Output of a DFT surrogate (not simulated directly).

We ran ML-r²SCAN+U, with HSE06's ε∞ on SrGd2O4 (space group Pnma) and found that its total (electronic + ionic) dielectric constant is 22.